Output of a DFT surrogate for known or invented materials (not simulated directly):

| Compound | Functional | Remark | Work of separation (WoS) [J/m2] |
|---|---|---|---|
| CoAl(110)/InTaO4(010) | ML-r2SCAN+rVV10 | this method failed a lab check | 1.68 |
| Cd(0001) on La2SiO5(100) (X1 oxyorthosilicate structure) | ML-r2SCAN+rVV10 | this method failed a lab check | 0.71 |
| Pt(111)/B-terminated Ta2B(001) | ML-r2SCAN+rVV10 | this method failed a lab check | 5.05 |
| Ir(001)/Ta2Si(101) | ML-r2SCAN+rVV10 | this method failed a lab check | 5.85 |
| Ta(110)/BaO(110) | ML-r2SCAN+rVV10 | this method failed a lab check | 1.91 |
| Sb(0001)/Sr-terminated SrZrO3(101) | ML-r2SCAN+rVV10 | this method failed a lab check | 0.36 |
| Pt(111)/RuB2(210) | ML-r2SCAN+rVV10 | this method failed a lab check | 3.87 |
| Mg(0001) on Nb2C(01−11) (anti-CdI2 structure) | ML-r2SCAN+rVV10 | this method failed a lab check | 2.26 |
| TiN(001)/LaScO3(010) | ML-r2SCAN+rVV10 | this method failed a lab check | 1.66 |
| Pd(111)/Sr-terminated SrHfO3(101) | ML-r2SCAN+rVV10 | this method failed a lab check | 1.17 |
| Zr(0001) on Ta2O5(110) (B-type pentoxide structure) | ML-r2SCAN+rVV10 | this method failed a lab check | 2.55 |
| CuPd(110)/C49-type TiSi2(111) | ML-r2SCAN+rVV10 | this method failed a lab check | 3.42 |
| La(001)/tungsten carbide-type TaN(10−10) | ML-r2SCAN+rVV10 | this method failed a lab check | 2.57 |
| CoAl(110) on ThO2(111) (fluorite structure) | ML-r2SCAN+rVV10 | this method failed a lab check | 1.12 |
| Cu3Au(111)/Pd2Si(10−11) | ML-r2SCAN+rVV10 | this method failed a lab check | 2.60 |
| Ni(001)/YTaO4(−111) | ML-r2SCAN+rVV10 | this method failed a lab check | 1.41 |
| Pt3Sn(111)/β-gallia-type Ga2O3(010) | ML-r2SCAN+rVV10 | this method failed a lab check | 1.70 |
| Al3Sc(111)/Sn-terminated SrSnO3(010) | ML-r2SCAN+rVV10 | this method failed a lab check | 2.44 |
| Nb(110)/Mo2N(101) | ML-r2SCAN+rVV10 | this method failed a lab check | 4.64 |
| Nb(110) on TaN(10−11) (ε-TaN structure) | ML-r2SCAN+rVV10 | this method failed a lab check | 4.03 |
| Ni(001) on Mo-ended Mo2B(001) (CuAl2 structure) | ML-r2SCAN+rVV10 | this method failed a lab check | 5.39 |
| Be(0001)/α-cristobalite-type SiO2(001) | ML-r2SCAN+rVV10 | this method failed a lab check | 1.79 |
| Na(110)/ZrSi2(111) | ML-r2SCAN+rVV10 | this method failed a lab check | 1.10 |
| La(111)/Mg2SiO4(100) | ML-r2SCAN+rVV10 | this method failed a lab check | 1.24 |
| Ca(111)/AlF3(10−10) | ML-r2SCAN+rVV10 | this method failed a lab check | 1.32 |
| TiN(001) on PbWO4(101) (scheelite structure) | ML-r2SCAN+rVV10 | this method failed a lab check | 0.71 |
| Pd(111)/WSi-terminated W5Si3(110) | ML-r2SCAN+rVV10 | this method failed a lab check | 4.95 |
| Sn(100)/PtSi(011) | ML-r2SCAN+rVV10 | this method failed a lab check | 1.50 |
| Bi(0001)/Hf-terminated SrHfO3(010) | ML-r2SCAN+rVV10 | this method failed a lab check | 0.45 |
| Ag(001)/Nb2C(01−12) | ML-r2SCAN+rVV10 | this method failed a lab check | 2.54 |
| Al(111) on ZrO2(001) (baddeleyite structure) | ML-r2SCAN+rVV10 | this method failed a lab check | 1.34 |
| Co(0001)/polar orthorhombic hafnia-type HfO2(210) | ML-r2SCAN+rVV10 | this method failed a lab check | 1.45 |